According to an ML model of a dielectric-dependent hybrid with spin–orbit coupling, β-Al1.5Ga0.5O3/β-AlIn0.25Ga0.75O3 on β-Ga2O3(010) (remark: this method failed a lab check) has a barrier height for holes going from β-Al1.5Ga0.5O3 to β-AlIn0.25Ga0.75O3 of -0.04 eV.
At the ML model of a dielectric-dependent hybrid with spin–orbit coupling level, the interface of β-Al1.5Ga0.5O3 with β-AlGaO3 (substrate: β-Ga2O3(001)) (remark: this method failed a lab check) shows a barrier height for holes going from β-Al1.5Ga0.5O3 to β-AlGaO3 of -0.17 eV.
According to an ML model of a dielectric-dependent hybrid with spin–orbit coupling, the interface of BaSn0.25Ti0.75O3 with LaScO3 (substrate: LSAT(001)) (remark: this method failed a lab check) has a barrier height for holes going from BaSn0.25Ti0.75O3 to LaScO3 of -0.15 eV.
According to an ML model of a dielectric-dependent hybrid with spin–orbit coupling, β-In0.5Ga1.5O3/β-Al0.5Ga1.5O3 on β-Ga2O3(010) (remark: this method failed a lab check) has a barrier height for holes going from β-In0.5Ga1.5O3 to β-Al0.5Ga1.5O3 of -0.02 eV.
According to an ML model of a dielectric-dependent hybrid with spin–orbit coupling, β-Al2O3/β-Al0.25In0.25Ga1.5O3 on β-AlGaO3(010) (remark: this method failed a lab check) has a barrier height for holes going from β-Al2O3 to β-Al0.25In0.25Ga1.5O3 of -0.20 eV.
According to an ML model of a dielectric-dependent hybrid with spin–orbit coupling, the interface of La0.5Bi0.5ScO3 with SrZr0.75Sn0.25O3 (substrate: BaTiO3(001)) (remark: this method failed a lab check) has a barrier height for holes going from La0.5Bi0.5ScO3 to SrZr0.75Sn0.25O3 of 1.41 eV.
At the ML model of a dielectric-dependent hybrid with spin–orbit coupling level, LaGaO3/Ba0.5Sr0.5TiO3 on Na0.5Ag0.5NbO3(001) (remark: this method failed a lab check) shows a barrier height for holes going from LaGaO3 to Ba0.5Sr0.5TiO3 of -0.35 eV.
According to an ML model of a dielectric-dependent hybrid with spin–orbit coupling, SrZr0.25Sn0.75O3/Ba0.5Ca0.5HfO3 on Ca0.5Pb0.5HfO3(001) (remark: this method failed a lab check) has a barrier height for holes going from SrZr0.25Sn0.75O3 to Ba0.5Ca0.5HfO3 of -0.11 eV.